According to ML-r²SCAN, the Dy-Mg-Zn-Ru compound DyMg6Zn13Ru (space group P-43m, cubic) has a solar-weighted absorptance of an optically thick sample of 29.3 %.

At the ML-r²SCAN level, Ni6Fe2Zr6Mg6C3 (space group Cc, monoclinic) shows a ρ0λ product of 33.7 ×10⁻¹⁶ Ω m².